## NaSrHgBi in F-43m
ML-r2SCAN+rVV10 results
bulk modulus K: 31.6 GPa

## Mn₈Sb₁₆O₃₃ in Pm
ML-r2SCAN+U results
bulk modulus K: 49.8 GPa

## AlGeAs in Imm2
ML-r2SCAN+rVV10 results
bulk modulus K: 74 GPa

## FeAgPt14O in P63mc
ML-r²SCAN results
bulk modulus K: 239 GPa

## Hf₄Ge₄Sb₃As in P4mm
ML-r²SCAN results
bulk modulus K: 112 GPa

## Fe₄LiGe in P4/mmm
ML-r²SCAN results
bulk modulus K: 113 GPa

## HfIrGa in P-62m
ML-r²SCAN results
bulk modulus K: 194 GPa

## Mn₂PdPt₉ in P4/mmm
ML-r²SCAN results
bulk modulus K: 232 GPa